Estimates for ideal, clean interfaces

We ran surrogate r²SCAN+rVV10 on cubic InP(110) covered by cubic Co(110) (remark: this method failed a lab check: work of separation) and found that its work of separation is 2.7 J/m2.
We ran surrogate r²SCAN+rVV10 on cubic ZnFe2O4(100) covered by cubic Ti3InN(100) (remark: this method failed a lab check: work of separation) and found that its work of separation is 4.1 J/m2.
We ran surrogate r²SCAN+rVV10 on cubic BeTe(100) covered by cubic Ag(110) (remark: this method failed a lab check: work of separation) and found that its work of separation is 1.2 J/m2.
When Fm-3m NaF(100) on F-43m LuNiSb(100) is calculated with surrogate r²SCAN+rVV10, the work of separation is 0.5 J/m2.
When Cmcm YSi(111) on R-3m PdCoO2(0001) is calculated with surrogate r²SCAN+rVV10, the work of separation is 4.3 J/m2.
We ran surrogate r²SCAN+rVV10 on I4/mmm MoSi2(101) on P63/mmc Ti2InN(0001) and found that its work of separation is 4.4 J/m2.
We ran surrogate r²SCAN+rVV10 on rhombohedral InF3(01-12) covered by hexagonal Pt2Ge(11-21) (remark: this method failed a lab check: work of separation) and found that its work of separation is 0.8 J/m2.
We ran surrogate r²SCAN+rVV10 on tetragonal Pt3Ge(211) covered by hexagonal Tm(10-10) and found that its work of separation is 4.6 J/m2.
We ran surrogate r²SCAN+rVV10 on Fm-3m Na2S(110) on F-43m SiGe(110) and found that its work of separation is 0.9 J/m2.
We ran surrogate r²SCAN+rVV10 on Pb(111) on a diamond-structured C(001) substrate (remark: this method failed its lab check) and found that its work of separation is 1.3 J/m2.
We ran surrogate r²SCAN+rVV10 on I4/mmm ZrAl3(001) on P4/nmm ZrS(001) and found that its work of separation is 1 J/m2.
When RuAl(110) on a corundum-structured In2O3(0001) substrate is calculated with surrogate r²SCAN+rVV10 (remark: this method failed a lab check: a work of adhesion's change between two substrates), the work of separation is 1.7 J/m2.
We ran surrogate r²SCAN+rVV10 on Pm-3m YPt3(111) on Pnma SrZnO2(001) (remark: this method failed a lab check: work of separation) and found that its work of separation is 1.8 J/m2.
When Al(001) on a BaO-terminated BaSnO3(001) substrate is calculated with surrogate r²SCAN+rVV10 (remark: this method failed a lab check: a work of adhesion's change between two substrates), the work of separation is 1.1 J/m2.
We ran surrogate r²SCAN+rVV10 on monoclinic Pt5Se4(001) covered by monoclinic TaAs2(20-1) and found that its work of separation is 1.4 J/m2.
When tetragonal NbAs(001) covered by cubic ScNi2(111) is calculated with surrogate r²SCAN+rVV10, the work of separation is 4.4 J/m2.
We ran surrogate r²SCAN+rVV10 on orthorhombic RuGa2(111) covered by cubic Al(111) (remark: this method failed a lab check: work of separation) and found that its work of separation is 2.1 J/m2.
We ran surrogate r²SCAN+rVV10 on Ba(110) on an YAlO3(001) substrate (remark: this method failed a lab check: a work of adhesion's change between two substrates) and found that its work of separation is 0.9 J/m2.
When orthorhombic PtGe(101) covered by cubic Ti3AlN(110) is calculated with surrogate r²SCAN+rVV10, the work of separation is 4.3 J/m2.
When cubic HoTl(110) covered by cubic Nb3Ge(110) is calculated with surrogate r²SCAN+rVV10, the work of separation is 3.1 J/m2.
When rhombohedral CrGeTe3(0001) covered by cubic Cu(111) is calculated with surrogate r²SCAN+rVV10 (remark: this method failed a lab check: work of separation), the work of separation is 0.9 J/m2.
When Fm-3m Au(110) on Pnma Cd2GeAs4(001) is calculated with surrogate r²SCAN+rVV10 (remark: this method failed a lab check: work of separation), the work of separation is 1.3 J/m2.
When cubic NaBr(110) covered by hexagonal ZrB2(0001) is calculated with surrogate r²SCAN+rVV10 (remark: this method failed a lab check: work of separation), the work of separation is 0.8 J/m2.
We ran surrogate r²SCAN+rVV10 on tetragonal PdS(001) covered by tetragonal ZrAl3(001) (remark: this method failed a lab check: work of separation) and found that its work of separation is 2.7 J/m2.